Estimates for ideal, clean interfaces

| Formula | Functional | Remark | Ideal work of separation [J/m^2] |
|---|---|---|---|
| Tl(0001) on GaPO4(01−12) (berlinite structure) | ML-estimated r²SCAN+rVV10 | this method failed a lab check: a work of adhesion's change between two substrates | 0.34 |
| hexagonal Na₃P(10-10) covered by SiO₂(101) [I-42d] | ML-estimated r²SCAN+rVV10 | - | 2.31 |
| trigonal CaZn₂As₂(0001) covered by cubic PtSn₂(111) | ML-estimated r²SCAN+rVV10 | this method failed a lab check: work of separation | 0.88 |
| hexagonal LiO(0001) covered by hexagonal Mg(0001) | ML-estimated r²SCAN+rVV10 | this method failed a lab check: work of separation | 9.61 |
| C15 NdPt₂(111) covered by rhombohedral HgIn(01-12) | ML-estimated r²SCAN+rVV10 | - | 2.37 |
| monoclinic LuNbO₄(110) covered by MoSi2-type OsAl₂(001) | ML-estimated r²SCAN+rVV10 | - | 1.45 |
| monoclinic MoO₂(010) covered by bcc Cr(100) | ML-estimated r²SCAN+rVV10 | - | 2.66 |
| Cu(111)/4H-type SiC(11−20) | ML-estimated r²SCAN+rVV10 | this method failed its lab check | 2.67 |
| cubic Li₂AgSb(100) covered by tetragonal CdZnTe₂(100) [zincblende (110)] | ML-estimated r²SCAN+rVV10 | - | 0.7 |
| anti-PbCl2-type Cs₂S(100) covered by HfO₂(010) [Pbca] | ML-estimated r²SCAN+rVV10 | - | 0.58 |
| rhombohedral Pd₂₀Te₇(01-12) covered by cubic BaNbO₃(100) | ML-estimated r²SCAN+rVV10 | - | 2.01 |
| antiperovskite K₃AuO(100) covered by hexagonal BaAg₅(11-21) | ML-estimated r²SCAN+rVV10 | this method failed a lab check: work of separation | 0.87 |
| trigonal TiS₂(0001) covered by cubic SnTe(111) | ML-estimated r²SCAN+rVV10 | - | 0.45 |
| orthorhombic LaAsTe(001) covered by cubic GaAs(110) | ML-estimated r²SCAN+rVV10 | - | 0.56 |
| Pnma Co2Si(001) on R-3m Ge4As2Te7(0001) | ML-estimated r²SCAN+rVV10 | this method failed a lab check: work of separation | 1.6 |
| Hf(0001)/LiNbO₃(11−20) | ML-estimated r²SCAN+rVV10 | this method failed a lab check: a work of adhesion's change between two substrates | 2.78 |
| cubic Ge(110) covered by orthorhombic SrHfO₃(001) | ML-estimated r²SCAN+rVV10 | - | 1.37 |
| cubic ScF₃(110) covered by cubic GaAs(110) | ML-estimated r²SCAN+rVV10 | - | 0.85 |
| TiSi₂(021) [Cmcm] covered by tetragonal Mo₂B(101) | ML-estimated r²SCAN+rVV10 | - | 4.36 |
| Pm-3m CsCl(100) on P-3m1 TiS2(0001) | ML-estimated r²SCAN+rVV10 | - | 0.16 |
| rhombohedral Ba₃As₂O₈(01-12) covered by rhombohedral Pd₂₀Te₇(01-12) | ML-estimated r²SCAN+rVV10 | this method failed a lab check: work of separation | 0.77 |
| Pm-3m KMnF3(111) on Immm Sr2PdO3(001) | ML-estimated r²SCAN+rVV10 | - | 0.7 |
| Al₃Sc(111)/LiYF₄(101) | ML-estimated r²SCAN+rVV10 | this method failed a lab check: a work of adhesion's change between two substrates | 0.51 |
| orthorhombic Si₂N₂O(110) covered by orthorhombic NiSi(001) | ML-estimated r²SCAN+rVV10 | this method failed a lab check: work of separation | 2.32 |